compound; space group; system; functional; remark; result
AuIn3O6; P-1; at 300 K; ML-r²SCAN; -; isotopically pure lattice thermal conductivity 7.6 W/(m K)
Cu2SnTe3(010)/hexagonal ZnS(10-10) [4H polytype] interface; -; -; ML-r²SCAN+rVV10 with HSE06 band edges; this method failed a lab check; electron barrier 1.72 eV
GdI3; #167; O_I; ML-HSE; further charges may be stable; transition level above valence band (+1/0) 0.64 eV
GaP/Zn0.375Mg0.625S0.5Se0.3125Te0.1875, coherently strained to (001)-oriented Si0.5Ge0.5; -; -; ML-HSE06+SOC; this method failed a lab check; electron barrier from the first layer into the second 0.21 eV
amorphous 56SiO2·40.4SrO·2.1K2O·1.6P2O5; -; -; ML-r²SCAN+rVV10; a learned potential made the glass; Young's modulus 59 GPa
amorphous Sr59Al31Ti10 oxide; -; -; ML-r²SCAN; a learned potential made the glass; formation energy -3.14 eV/atom
NbLi2SbO6; #146; -; ML-HSE; -; predicted band gap 4.73 eV
LaSrAsS; #160; V_As; ML-HSE; further charges may be stable; transition level above valence band (+1/0) 1.32 eV